| crystal | symmetry | theory | estimated band gap [eV] |
|---|---|---|---|
| triclinic SrZnSnS4 (strontium zinc tin sulfide) | #1 | ML-HSE06 | 3.21 |
| triclinic S5Sb2Si | #2 | ML-HSE06 with spin-orbit coupling | 2.23 |
| orthorhombic Ga10Pd3Sb6Se16Ti3 | #72 | ML-HSE06 | 0.87 |
| trigonal Ga3O14Sn2Sr3Ta | #150 | ML-HSE06 | 4.92 |
| K8ZnTe4 | P4/mmm | ML-G0W0 with spin-orbit coupling | 2.21 |
| rhombohedral OS2Se2TeZn6 | #166 | ML-GW (G₀W₀@r2SCAN) | 1.12 |
| monoclinic KH10C9O3 | #7 | ML-HSE06 | 4.17 |
| rhombohedral In6AlP7 (indium aluminum phosphide) | #160 | ML-DD-r2SCANH with spin-orbit coupling | 1.75 |
| trigonal AsCaO6Sb | #149 | ML-HSE06 | 5.16 |
| triclinic Fr7H8LiSe7 | #1 | ML-HSE06 | 3.06 |
| monoclinic Cs3Mn5O4 (cesium manganese oxide) | #14 | ML-HSE06 | 1.35 |
| tetragonal Cl5OPd3 | #82 | ML-HSE06 | 0.61 |